Approximate values from a learned model

crystal  symmetry  case  theory  remark  result
amorphous SiNbHfOx (Si:Nb:Hf = 38:35:27)  -  -  ML-r2SCAN with HSE06's shift  a learned potential made the glass; this method failed a lab check  predicted Eg (Tauc) 4.56 eV
Ba4N2Te  Fd-3m, No. 227  -  ML-r2SCAN+rVV10  without LO-TO splitting  maximum zone-center phonon frequency (no LO-TO splitting) 407 1/cm
AgCuSr6  P-31c, No. 163  -  ML-r2SCAN meta-GGA  -  ΔHf -0.04 eV/atom
InAsSe3  C2/m, No. 12  native As interstitial  ML-HSE06 hybrid DFT  further charges may be stable  (+1/0) donor level above the valence band 0.81 eV
KCuMg3V3O12  C2/c  -  ML-HSE06 hybrid DFT  -  predicted Eg 3.59 eV
amorphous Ti0.7Ta0.3O1.31N0.56 on GaN  -  -  ML-r2SCAN with hybrid band edges  a learned potential made the glass; this method failed a lab check  conduction-edge offset (barrier for electrons) 0.22 eV
amorphous InNbZrOx (In:Nb:Zr = 58:27:15)  -  -  ML-r2SCAN+rVV10  a learned potential made the glass  per-atom formation energy -2.46 eV/atom
Ni3Au on amorphous HfO2  -  -  ML-r2SCAN meta-GGA  a learned potential made the glass; this method failed a lab check  effective work function of the metal on the dielectric 4.43 eV
(100)-oriented Cd2SiS4 surface  Pnma, No. 62  -  ML-r2SCAN meta-GGA  -  IP 6.59 eV
Bi2ZrSnS6  P21/m  -  ML-r2SCAN+rVV10  -  ΔHf -0.84 eV/atom
stack of two Ta2CaS6 monolayers  -  -  ML-r2SCAN+rVV10  this method failed a lab check  work of separation 0.275 J/m2
SrGe deposited on ZnO(0001)  -  -  ML-r2SCAN with HSE06 band edges  this method failed a lab check  Ec − EF at the interface -0.80 eV
InLa2K3O6  C2/m, No. 12  -  ML-r2SCAN meta-GGA  -  effective mass of holes 4.9 m₀
CdAl2S4 (cadmium thioaluminate)  I-4, No. 82  -  ML-r2SCAN meta-GGA  -  clamped-ion permittivity ε∞ computed with the r2SCAN functional 4.62
amorphous Ga–Ge–Sb–Se (11 at.% Ga, 23 at.% Ge, 57 at.% Sb and 9 at.% Se)  -  -  ML-r2SCAN+D3  a learned potential made the glass  ΔE_form -0.06 eV/atom
Co8Li6SiB10  Fmmm, No. 69  -  ML-r2SCAN meta-GGA  -  shear modulus μ 79 GPa
amorphous Si-Ta-Y-O-N (cation ratio Si:Ta:Y = 50:42:8, N/(N+O) = 0.06)  -  -  an ML model of a learned potential  -  ρ_mass 4.62 g/cm^3
Mg6SeS5  C2/m, No. 12  Li substitutional on Mg, in the growth that favours it most  ML-r2SCAN with HSE06 band edges  further charges may be stable  energy of defect formation with the Fermi level at the gap centre -0.35 eV
SnVO5As  P-1, No. 2  -  ML-r2SCAN+U  -  incompressibility 66 GPa
Cu3P4Se3Br3  Pnma, No. 62  Te substitutional on Br  ML-r2SCAN with HSE06 band edges  further charges may be stable  (0/-1) acceptor level above the valence band 1.23 eV
(0001)-oriented Ni3Nb2Ti surface  P-3m1, No. 164  -  ML-r2SCAN meta-GGA  -  E_vac − EF 3.86 eV
C18H16O6  P-1, No. 2  -  ML-HSE06 hybrid DFT  -  predicted Eg 3.55 eV
Ga2PdO5  Pnma  -  ML-r2SCAN meta-GGA  -  electron effective mass 1.31 m₀
amorphous Mg-Hf-O-N (cation ratio Mg:Hf = 57:43, N/(N+O) = 0.15)  -  -  ML-r2SCAN+rVV10  a learned potential made the glass  E 140 GPa
Zr3Sr on amorphous Al2O3  -  -  ML-r2SCAN meta-GGA  a learned potential made the glass  unrelaxed work of separation 2.52 J/m2
Co2Ge3Te3  R-3, No. 148  N substitutional on Te, in the growth that favours it most  ML-r2SCAN with HSE06 band edges  further charges may be stable  energy of defect formation with the Fermi level at the gap centre 4.06 eV
amorphous MgNbSiOx (Mg:Nb:Si = 54:27:19)  -  -  ML-HSE06 hybrid DFT  a learned potential made the glass  predicted energy gap including band tails 4.66 eV
Sr4Li3CsAs3  P3m1, No. 156  -  ML-r2SCAN+rVV10  -  predicted Eg 0.00 eV
Ga2InCaF11  P21, No. 4  -  ML-HSE06 hybrid DFT  -  predicted Eg 7.37 eV
IrNi3Ca2Sb4  P-4m2, No. 115  -  ML-r2SCAN meta-GGA  -  ΔHf -0.52 eV/atom
Mn3K  P63/mmc, No. 194  -  ML-r2SCAN meta-GGA  -  incompressibility 21.6 GPa
cubic Sc2O3(100) with a cubic GaAs(110) overlayer  -  -  ML-r2SCAN+rVV10  this method failed a lab check  work of separation 1.03 J/m2